Surrogate-model predictions

| Formula | Case | Theory | Pair binding energy for a Fermi level at mid-gap [eV] |
|---|---|---|---|
| polar orthorhombic HfO2 | nearest-neighbour pair of a vacancy on the O sublattice and Lu at a site normally held by Hf | ML-estimated HSE06 | 0.72 |